Read every value below as a machine-learned estimate of what the stated method would give, not as a calculation or measurement. Some random noise has been added.

The segregation energy per atom (most stable interface position minus a position inside the semiconductor) that estimated DFT-r2SCAN assigns to interstitial Na at the plane of contact between a-ErLaO3 and silicon(001) (remark: an idealized interface; a learned potential made the glass) is about -3.5 eV.
Entry for P on a host lattice site at an interface site in the Ni4B3 (relaxed from COD 1510942)/silicon(001) stack (remark: an idealized interface): estimated DFT-r2SCAN interfacial segregation energy = about -0.57 eV.
The dopant segregation energy (best interface site relative to the semiconductor interior, negative if the interface is preferred) obtained with estimated DFT-r2SCAN for the Rh2Si/silicon(111) interface with the vanadium interstitial (remark: an idealized interface) is about -2.4 eV.
For an extra Pt atom between lattice sites at an interface site in the ScPt3/silicon(001) stack (remark: an idealized interface), the estimated DFT-r2SCAN segregation energy per dopant atom is -2.1 eV.
In this work, the segregation energy (best interface site versus semiconductor bulk, negative values favour pile-up) for Sn on the Si sublattice in the interfacial region of dinickel boride (relaxed from COD 1511265)/silicon(111) (remark: an idealized interface) at the estimated DFT-r2SCAN level is about -0.70 eV.
Estimated DFT-r2SCAN puts the interfacial segregation energy for a single Te atom replacing Si located at the silicon(111)/ScRu boundary (remark: an idealized interface) at -1.62 eV.
Entry for a single Ga atom replacing Si at an interface site in the RhGa/silicon(111) stack (remark: an idealized interface): estimated DFT-r2SCAN segregation energy (final minus initial energy as the dopant leaves the semiconductor interior for the best interface site) = -0.8 eV.
If you need the bulk-to-interface transfer energy (dopant energy at the best interface site minus that in the semiconductor) for the O interstitial located at the germanium(111)/nickel monosilicide boundary (remark: an idealized interface), estimated DFT-r2SCAN gives -0.8 eV.
In estimated DFT-r2SCAN, the bulk-to-interface segregation energy associated with an interstitial Na atom at the boundary between silicon(001) and a film of ScRh3 (remark: an idealized interface) is about -0.97 eV.
With the estimated DFT-r2SCAN functional, the energy of segregation (dopant at the optimal interface site minus dopant in the semiconductor) for an extra Cl atom between lattice sites at the boundary between silicon(001) and a film of a-Al2Mg2O5 (remark: an idealized interface; a learned potential made the glass) works out to -4.84 eV.
